Ga3Y/a-Al2O3 interface by ML-r2SCAN meta-GGA (remark: a learned potential made the glass) => unrelaxed W_sep 1.47 J/m^2
AuBS2 (space group Cc), Au vacancy, in the growth that favours it most by ML-r2SCAN with HSE06 band edges (remark: further charges may be stable) => energy of defect formation with the Fermi level at the gap centre -0.10 eV